Surrogate-model predictions

wurtzite AlN, As_N-Ca_Al complex by ML-estimated HSE06 => pair binding energy (As_N(+1) + Ca_Al(-1) → As_N–Ca_Al(0)) 0.82 eV